At the ML-r2SCAN shifted to the HSE06 gap level, monoclinic B2 Cs2 O6 Zr1 (C2/m) shows a direct-transition absorption onset at α = 1 × 10⁴ cm⁻¹ of 6.05 eV. At the ML-r2SCAN shifted to the HSE06 gap with spin–orbit coupling level, BiTiNbO6 (P-31c) shows a direct-transition absorption onset at α = 1 × 10⁴ cm⁻¹ of 2.96 eV. At the ML-r2SCAN shifted to the HSE06 gap level, monoclinic In2 Sb1 Se15 Sm4 Y3 (Cm) shows a direct-transition absorption onset at α = 1 × 10⁴ cm⁻¹ of 2.02 eV. At the ML-r2SCAN+rVV10 shifted to the HSE06 gap level, C12H12DyCsO12 (C2221) shows a direct-transition absorption onset at α = 1 × 10⁴ cm⁻¹ of 4.67 eV. According to ML-r2SCAN shifted to the HSE06 gap, tetragonal Ca2 K2 N7 Nb2 O7 Se2 (I-4) has a direct-transition absorption onset at α = 1 × 10⁴ cm⁻¹ of 1.68 eV. At the ML-r2SCAN+rVV10 shifted to the HSE06 gap level, rhombohedral Ag3 Cl6 Y1 (R-3) shows a direct-transition absorption onset at α = 1 × 10⁴ cm⁻¹ of 4.77 eV. According to ML-r2SCAN+rVV10 shifted to the HSE06 gap, monoclinic Cs1 Mg1 P1 S4 (P2₁/m) has a direct-transition absorption onset at α = 1 × 10⁴ cm⁻¹ of 4.13 eV. At the ML-r2SCAN+rVV10 shifted to the HSE06 gap level, orthorhombic Ba1 Br1 Cl2 Tl1 (Cmcm) shows a direct-transition absorption onset at α = 1 × 10⁴ cm⁻¹ of 4.81 eV. At the ML-r2SCAN shifted to the HSE06 gap level, monoclinic Ir2 O2 Se3 Sr2 (C2/m) shows a direct-transition absorption onset at α = 1 × 10⁴ cm⁻¹ of 2.00 eV. At the ML-r2SCAN shifted to the HSE06 gap level, VOCl (Pmmn) shows a direct-transition absorption onset at α = 1 × 10⁴ cm⁻¹ of 3.28 eV. According to ML-r2SCAN+rVV10 shifted to the HSE06 gap, K3Hf4In4AgS16 (P-1) has a direct-transition absorption onset at α = 1 × 10⁴ cm⁻¹ of 2.72 eV. At the ML-r2SCAN shifted to the HSE06 gap level, orthorhombic N4 Ta1 Y1 Zr1 (Pnma) shows a direct-transition absorption onset at α = 1 × 10⁴ cm⁻¹ of 2.12 eV. According to ML-r2SCAN+rVV10 shifted to the HSE06 gap, monoclinic C14 F12 I1 N1 O1 (Pc) has a direct-transition absorption onset at α = 1 × 10⁴ cm⁻¹ of 3.57 eV. According to ML-r2SCAN+rVV10 shifted to the HSE06 gap, monoclinic H7 N1 O2 S1 Sn6 (Pc) has a direct-transition absorption onset at α = 1 × 10⁴ cm⁻¹ of 2.32 eV. At the ML-r2SCAN shifted to the HSE06 gap level, monoclinic Ag2 Au1 B1 F6 (C2/m) shows a direct-transition absorption onset at α = 1 × 10⁴ cm⁻¹ of 3.18 eV. At the ML-r2SCAN shifted to the HSE06 gap level, monoclinic C2 Lu2 O9 Rb1 Tm1 (C2/c) shows a direct-transition absorption onset at α = 1 × 10⁴ cm⁻¹ of 6.97 eV. According to ML-r2SCAN+rVV10 shifted to the HSE06 gap, monoclinic Mn1 P2 S4 (C2/m) has a direct-transition absorption onset at α = 1 × 10⁴ cm⁻¹ of 2.59 eV. According to ML-r2SCAN shifted to the HSE06 gap, Gd4Al4O11 (P1) has a direct-transition absorption onset at α = 1 × 10⁴ cm⁻¹ of 2.49 eV. According to ML-r2SCAN shifted to the HSE06 gap, K2AgBS3 (C2) has a direct-transition absorption onset at α = 1 × 10⁴ cm⁻¹ of 3.53 eV. According to ML-r2SCAN shifted to the HSE06 gap, monoclinic Na3 O9 Pu2 Sr1 (Cm) has a direct-transition absorption onset at α = 1 × 10⁴ cm⁻¹ of 2.33 eV. At the ML-r2SCAN+U shifted to the HSE06 gap level, triclinic Co1 O3 Rb1 Sc1 (P-1) shows a direct-transition absorption onset at α = 1 × 10⁴ cm⁻¹ of 3.82 eV. At the ML-r2SCAN shifted to the HSE06 gap level, tetragonal Cs2 K1 Li12 O16 Rb1 Si4 (I4/m) shows a direct-transition absorption onset at α = 1 × 10⁴ cm⁻¹ of 7.12 eV. At the ML-r2SCAN shifted to the HSE06 gap level, Li3PdPr3O8 (R-3m) shows a direct-transition absorption onset at α = 1 × 10⁴ cm⁻¹ of 3.64 eV. At the ML-r2SCAN+rVV10 shifted to the HSE06 gap level, monoclinic Nd2 Sb4 Sr3 (P2₁/c) shows a direct-transition absorption onset at α = 1 × 10⁴ cm⁻¹ of 0.96 eV.